These calculated values have been blurred a little, so none is exact

According to approximate hybrid DFT (HSE06), a scandium–lanthanum defect pair (Sc_Hf–La_Hf) in ferroelectric orthorhombic HfO₂ (remark: the host may rearrange around La_Hf–Sc_Hf(+2); the host may rearrange around La_Hf(+2); the host may rearrange around Sc_Hf(+1)) has an association energy (Fermi level at the host's own trapped hole's level, isolated defects minus complex) of 1.23 eV.